Output of a DFT surrogate for known or invented materials.

LaS2 (Pnma), Cl on S's site by ML-HSE06 (remark: further charges may be stable) -> transition level above valence band (+1/0) 1.29 eV
TiGeO4 (I4_1/a, #88), cobalt substitutional on germanium (CoGe) by ML-r2SCAN with HSE06 band edges (remark: further charges may be stable) -> transition level above valence band (+1/0) 1.07 eV
magnesium fluoride (P4_2/mnm, #136), fluorine interstitial (F_i) by ML-r2SCAN with HSE06 band edges (remark: further charges may be stable) -> transition level above valence band (+1/0) 0.70 eV
bismuth triiodide (P-31m, #162), tellurium substitutional on bismuth (TeBi) by ML-HSE06 (remark: further charges may be stable) -> transition level above valence band (+1/0) 1.48 eV
tin diselenide (P6_3mc, #186), tin vacancy (VSn) by ML-r2SCAN+rVV10 with HSE06 band edges (remark: further charges may be stable) -> transition level above valence band (+1/0) 0.49 eV
CaB4O6F2 (P-1, #2), hydrogen interstitial (H_i) by ML-r2SCAN with HSE06 band edges (remark: further charges may be stable) -> transition level above valence band (+1/0) 4.61 eV
ordered Rb0.25K0.5Li0.25Pb (Cmcm, #63), lead vacancy (VPb) by ML-r2SCAN with HSE06 band edges (remark: further charges may be stable) -> transition level above valence band (+1/0) 0.25 eV
Na2CePuS4 (P2/m, #10), sulfur vacancy (VS) by ML-HSE06 (remark: further charges may be stable) -> transition level above valence band (+1/0) 1.65 eV
RbAgSe4 (P2_12_12_1, #19), antimony substitutional on selenium (SbSe) by ML-r2SCAN+rVV10 with HSE06 band edges (remark: further charges may be stable) -> transition level above valence band (+1/0) 0.53 eV
BiSbTe3 (R3m, #160), hydrogen interstitial (H_i) by ML-DD-RSH-CAM (remark: further charges may be stable) -> transition level above valence band (+1/0) 0.52 eV
ordered Mg0.5Cd0.5O (Cm, #8), hydrogen interstitial (H_i) by ML-DD-RSH-CAM (remark: further charges may be stable) -> transition level above valence band (+1/0) 3.63 eV
CaGa2S4 (Cccm), interstitial Ga by ML-r2SCAN with HSE06 band edges (remark: further charges may be stable) -> transition level above valence band (+1/0) 3.22 eV
tantalum(V) nitride (Cmcm, #63), hydrogen interstitial (H_i) by ML-r2SCAN with HSE06 band edges (remark: further charges may be stable) -> transition level above valence band (+1/0) 2.28 eV
TlGa7O12 (P-1, #2), fluorine substitutional on oxygen (FO) by ML-r2SCAN with HSE06 band edges (remark: further charges may be stable) -> transition level above valence band (+1/0) 3.32 eV
Al5As3Se3 (Pmm2, #25), antisite selenium on the aluminum sublattice (SeAl) by ML-HSE06 (remark: further charges may be stable) -> transition level above valence band (+1/0) 0.55 eV
Sr2VN3 (C2/c, #15), molybdenum substitutional on vanadium (Mo_V) by ML-HSE06 (remark: further charges may be stable) -> transition level above valence band (+1/0) 2.30 eV
Ca4Nb2O9 (P2_1/c, #14), nitrogen substitutional on oxygen (NO) by ML-r2SCAN with HSE06 band edges (remark: further charges may be stable) -> transition level above valence band (+1/0) 2.12 eV
beryllium sulfide (P6_3mc, #186), beryllium vacancy (VBe) by ML-r²SCAN (remark: further charges may be stable) -> transition level above valence band (+1/0) 0.34 eV
Cu3NbSe2S2 (Cmm2, #35), nickel substitutional on niobium (NiNb) by ML-HSE06 (remark: further charges may be stable) -> transition level above valence band (+1/0) 0.02 eV
Ba2MgC6O6N6 (R-3, #148), boron substitutional on magnesium (BMg) by ML-r2SCAN with HSE06 band edges (remark: further charges may be stable) -> transition level above valence band (+1/0) 4.12 eV
Ag2HgSnTe3S (Cm, #8), antimony substitutional on tin (SbSn) by ML-r2SCAN+rVV10 with HSE06 band edges (remark: further charges may be stable) -> transition level above valence band (+1/0) 0.41 eV
AgMn(PO4)2 (C2/m, #12), chlorine substitutional on oxygen (ClO) by ML-HSE06 (remark: further charges may be stable) -> transition level above valence band (+1/0) 1.19 eV
RbGa11GeAs12P2 (Cc, #9), indium substitutional on gallium (InGa) by ML-HSE06 (remark: further charges may be stable) -> transition level above valence band (+1/0) 0.01 eV
Ag3Cu3P2S8 (P1, #1), germanium substitutional on phosphorus (GeP) by ML-HSE06 (remark: further charges may be stable) -> transition level above valence band (+1/0) 0.05 eV